{"compound": "MgCoTeO5", "space_group": "No. 162", "method": "ML-r2SCAN+U", "phonon cutoff frequency [1/cm]": 741}
{"compound": "Sr2U3Pb4Se3O24", "space_group": "No. 14", "method": "ML-r²SCAN", "phonon cutoff frequency [1/cm]": 906}
{"compound": "CaCeP2", "space_group": "No. 141", "method": "ML-r²SCAN", "phonon cutoff frequency [1/cm]": 308}
{"compound": "NaMg3BeH3N4", "space_group": "No. 143", "method": "ML-r²SCAN", "phonon cutoff frequency [1/cm]": 3501}
{"compound": "Li2SnCl6", "space_group": "No. 162", "method": "ML-r2SCAN+rVV10", "phonon cutoff frequency [1/cm]": 371}
{"compound": "Li5MgBe6As3H10", "space_group": "C2/c", "method": "ML-r²SCAN", "phonon cutoff frequency [1/cm]": 1864}
{"compound": "PbSb", "space_group": "No. 71", "method": "ML-r²SCAN", "phonon cutoff frequency [1/cm]": 137}
{"compound": "Pr6OsO12", "space_group": "R-3", "method": "ML-r²SCAN", "phonon cutoff frequency [1/cm]": 679}
{"compound": "Rb2WO4", "space_group": "C2/m", "method": "ML-r²SCAN", "phonon cutoff frequency [1/cm]": 933}
{"compound": "Cr(BF4)F2", "space_group": "No. 13", "method": "ML-r2SCAN+U", "phonon cutoff frequency [1/cm]": 1186}
{"compound": "Cr2Si2SnTe7F4", "space_group": "No. 112", "method": "ML-r2SCAN+rVV10", "phonon cutoff frequency [1/cm]": 585}
{"compound": "RbLuTe2", "space_group": "R-3m", "method": "ML-r2SCAN+rVV10", "phonon cutoff frequency [1/cm]": 161}
{"compound": "CuPbIrS4", "space_group": "No. 74", "method": "ML-r²SCAN", "phonon cutoff frequency [1/cm]": 372}
{"compound": "KSrH3", "space_group": "No. 221", "method": "ML-r²SCAN", "phonon cutoff frequency [1/cm]": 1159}
{"compound": "CsMgBe2(BO3)2F", "space_group": "P-31c", "method": "ML-r²SCAN", "phonon cutoff frequency [1/cm]": 1416}
{"compound": "LaPaO4", "space_group": "C2/c", "method": "ML-r²SCAN", "phonon cutoff frequency [1/cm]": 673}